Pt<sub>2</sub>GaSb (10-13) surface (P-6m2, hexagonal) by ML-RPBE → ΔE_CO* (RPBE) -0.68 eV
Cu<sub>4</sub>AlZr<sub>6</sub> (R-3c, rhombohedral) by ML-r²SCAN (remark: without LO-TO splitting) → maximum zone-center phonon frequency (no LO-TO splitting) 274 1/cm
La<sub>3</sub>O<sub>4</sub>Cl (100) surface (P4/mmm, tetragonal) by ML-r²SCAN → ionisation energy 4.91 eV
glassy 56.6B<sub>2</sub>O<sub>3</sub>-32.1Lu<sub>2</sub>O<sub>3</sub>-11.3MgO (mol%) by ML-r²SCAN+rVV10 (remark: a learned potential made the glass) → modulus of elasticity in tension 80 GPa
Rb<sub>2</sub>Li<sub>4</sub>VSbS<sub>8</sub> (P-42m, tetragonal) by ML-r²SCAN and r²SCAN+rVV10 → low-frequency dielectric constant 6.8
TaVGe<sub>2</sub> (P2<sub>1</sub>/m, monoclinic) by ML-r²SCAN, quasi-harmonic to first order → mean linear thermal expansion coefficient at 300 K from r2SCAN 9.2 ×10⁻⁶ K⁻¹
Zn<sub>2</sub>Si<sub>2</sub>SbP<sub>3</sub> (C2, monoclinic) by ML-r²SCAN → Tr(κ<sub>L</sub>)/3 of the isotopically pure material at 300 K (BTE, r2SCAN functional) 19.9 W/(m·K)
Cu<sub>2</sub>CSe<sub>3</sub> (331) surface (F-43m, cubic) by ML-r²SCAN+rVV10 → electron work function 5.23 eV
Nd<sub>2</sub>MgNiO<sub>6</sub> (P2<sub>1</sub>/c, monoclinic) by ML-r²SCAN → Tr(κ<sub>L</sub>)/3 of the isotopically pure material at 300 K (BTE, r2SCAN functional) 6.3 W/(m·K)
Pd<sub>3</sub>Co<sub>2</sub>Sn<sub>4</sub> (P-3m1, trigonal) by ML-r²SCAN → formation energy from the elements -0.19 eV/atom
Ba<sub>2</sub>LuPaO<sub>6</sub> (Fm-3m, cubic) by ML-r²SCAN → valence-band hole effective mass 1.33 m₀
cubic V<sub>3</sub>Ge (100)/rock-salt HoS (100) interface by ML-r²SCAN+rVV10 (remark: this method failed a lab check) → work of separation W<sub>sep</sub> 1.99 J/m2
K (110) deposited on Mo<sub>2</sub>N (100) by ML-r²SCAN+rVV10 (remark: this method failed a lab check) → work of separation W<sub>sep</sub> 0.89 J/m2
Lu<sub>2</sub>AlF<sub>9</sub> (P321, trigonal) by ML-r²SCAN → estimated energy band gap 7.63 eV
C6H4CuN5 (Pbcm) by ML-r²SCAN+rVV10 → formation energy from the elements 0.15 eV/atom
1T-PdTe<sub>2</sub> (0001)/orthorhombic BaTiO<sub>3</sub> (010) interface, lattice match 3 by ML-r²SCAN+rVV10 (remark: this method failed a lab check) → work of separation W<sub>sep</sub> 0.37 J/m2